Estimated by a model fitted to DFT

{"compound": "zinc-blende InP", "system": "interstitial Cr beside B on the In site", "method": "estimated HSE06", "binding energy with pair and constituents neutral [eV]": 0.29}
{"compound": "wurtzite AlN", "space_group": "P63mc", "system": "complex of Mo at an Al site and a Li_i interstitial", "method": "surrogate HSE06", "complex binding energy for total charge +2 [eV]": -0.36}
{"compound": "2H-WS2", "system": "interstitial Mn atom directly beside interstitial Cu", "method": "ML-HSE06", "equilibrium binding energy at mid-gap [eV]": 0.27}
{"compound": "α-Al2O3", "system": "nearest-neighbour pair of Be at an interstitial site and Ti at a site normally held by Al", "method": "surrogate HSE06", "fixed-charge binding energy for Ti_Al(-1) + Be_i(0) → Ti_Al–Be_i(-1) [eV]": 0.93}
{"compound": "wurtzite BeO", "space_group": "P6_3mc", "system": "H interstitial next to a vanadium interstitial", "method": "ML-estimated HSE06 hybrid DFT", "binding energy (positive if they attract) (H_i(0) + vanadium_i(+1) → H_i–vanadium_i(+1)) [eV]": 2.76}
{"compound": "bixbyite Sc2O3", "system": "complex of Cl on the O site and a H atom at an interstitial site", "method": "estimated HSE06", "pair binding energy at total charge -1 [eV]": 0.29}
{"compound": "silicon", "system": "complex of selenium in place of one silicon atom and a fluorine interstitial", "method": "estimated HSE06", "fixed-charge binding energy for Se_Si(+1) + F_i(-1) → Se_Si–F_i(0) [eV]": 1.09}
{"compound": "zinc-blende GaAs", "system": "Cd_Ga-Si_As pair", "method": "ML-predicted HSE06", "binding energy of the complex formed via Cd_Ga(-1) + Si_As(-1) + 2 h⁺ → Cd_Ga–Si_As(0) [eV]": 0.13}
{"compound": "monoclinic ZrO2", "system": "lanthanum substituting for zirconium next to tellurium in place of one oxygen atom", "method": "ML-estimated HSE06", "binding energy of the -2 complex [eV]": 0.5}
{"compound": "wurtzite GaN", "system": "Be atom at an interstitial site next to an extra, interstitial H atom", "method": "ML-predicted HSE06", "binding energy (positive if they attract) (Be_i(+2) + H_i(-1) → Be_i–H_i(+1)) [eV]": 2.06}
{"compound": "In0.5Ga0.5As, with In and Ga in alternate (001) planes (the real alloy is mostly random)", "system": "Sb_Ga-Sr_Ga complex", "method": "ML-estimated HSE06", "binding energy, neutral complex from neutral partners [eV]": 1.06}
{"compound": "wurtzite ZnO", "system": "Y_Zn substitutional defect and substitutional Ti on the Zn site side by side", "method": "ML-estimated HSE06", "pair binding energy at total charge +3 [eV]": -0.81}
{"compound": "4H-SiC", "system": "Al occupying one Si site and an interstitial Ni atom on neighbouring sites", "method": "ML-predicted HSE06", "E_B (neutral) [eV]": 1.8}
{"compound": "crystalline InGaZnO4, with Ga and Zn ordered in rows", "system": "first-neighbour pair formed by Ta at a site normally held by In and the H_i defect", "method": "surrogate HSE06", "fixed-charge binding energy for Ta_In(+2) + H_i(+1) → Ta_In–H_i(+3) [eV]": -0.45}
{"compound": "monoclinic HfO2", "system": "Ti occupying one Hf site and the Nb_Hf substitutional defect side by side", "method": "estimated HSE06", "association energy for Nb_Hf(+1) + Ti_Hf(+1) → Nb_Hf–Ti_Hf(+2) [eV]": -0.1}
{"compound": "β-Si3N4", "space_group": "P63/m", "system": "Ag on Si's site next to Ba on Si's site", "method": "surrogate HSE06", "pair binding energy (Ag_Si(-2) + Ba_Si(-1) → Ag_Si–Ba_Si(-3)) [eV]": 0.28}
{"compound": "diamond-cubic Ge", "space_group": "Fd-3m", "system": "Sb substituting for Ge and interstitial Mn side by side", "method": "ML-predicted HSE06", "neutral binding energy [eV]": 0.16}
{"compound": "α-quartz SiO2", "system": "Ba replacing a Si atom paired with Te at an O site", "method": "ML-HSE06", "binding energy (positive if they attract) (Ba_Si(-1) + Te_O(0) → Ba_Si–Te_O(-1)) [eV]": 3.21}
{"compound": "α-SnO", "space_group": "P4/nmm", "system": "single Hf atom replacing Sn immediately neighbouring Lu substituting for Sn", "method": "ML-HSE06", "neutral complex dissociation energy [eV]": 0.05}
{"compound": "fluorite CeO2", "system": "nearest-neighbour configuration of Si on the Ce sublattice and one H atom in an interstitial position", "method": "ML-predicted HSE06", "reaction energy gain for Si_Ce(0) + H_i(+1) → Si_Ce–H_i(+1) [eV]": 0.87}
{"compound": "SiGe, ordered as zinc blende (the real alloy is random)", "system": "Cu atom at an interstitial site beside As substituting for Si", "method": "surrogate HSE06", "charge-neutral pair binding energy [eV]": 0.7}
{"compound": "bixbyite In2O3", "system": "substitutional Be on the In site paired with one H atom in an interstitial position at nearest-neighbour distance", "method": "ML-estimated HSE06", "binding energy for all-neutral constituents [eV]": 2.57}
{"compound": "rutile SnO2", "system": "nearest-neighbour configuration of the Be-on-Sn substitution and Ca substituting for Sn", "method": "ML-estimated HSE06", "binding energy of the pair in charge state -3 [eV]": 0.06}
{"compound": "2H-MoS2", "system": "C on Mo's site next to N on S's site", "method": "surrogate HSE06", "neutral-state association energy [eV]": 0.31}
{"compound": "hafnon, HfSiO4", "system": "Y-on-Hf substitution as a nearest neighbour of a vacant O site", "method": "estimated HSE06", "reaction energy gain for Y_Hf(-1) + v_O(0) → Y_Hf–v_O(-1) [eV]": 0.12}
{"compound": "diamond (C)", "system": "Ni in place of one C atom beside N on the C site", "method": "ML-estimated HSE06", "pair binding energy at total charge -1 [eV]": 3.94}
{"compound": "zinc-blende AlAs", "system": "Mo on Al's site next to Sb on Al's site", "method": "ML-estimated HSE06", "association energy for Mo_Al(-1) + Sb_Al(0) → Mo_Al–Sb_Al(-1) [eV]": 0.33}
{"compound": "orthorhombic Si2N2O", "system": "nearest-neighbor pair of a scandium atom occupying a silicon site and substitutional boron on the silicon sublattice", "method": "estimated HSE06", "binding energy with pair and constituents neutral [eV]": 1.11}
{"compound": "hexagonal La2O3", "system": "Ta_La substitution beside Si replacing a La atom", "method": "surrogate HSE06", "binding energy for Si_La(-1) + Ta_La(-2) → Si_La–Ta_La(-3) [eV]": 0.45}
{"compound": "zinc-blende GaP", "space_group": "F-43m", "system": "one Cl atom in place of a host P atom in the first coordination shell of Al at a site normally held by Ga", "method": "ML-predicted HSE06", "binding energy, neutral complex from neutral partners [eV]": 0.33}
{"compound": "bixbyite Y2O3", "system": "In atom occupying an Y site next to K at an Y site", "method": "ML-estimated HSE06", "neutral binding energy [eV]": 0.67}
{"compound": "cubic BN", "system": "one S atom in place of a host N atom as a nearest neighbour of substitutional Ta on the B site", "method": "estimated HSE06", "E_B (neutral) [eV]": 1.93}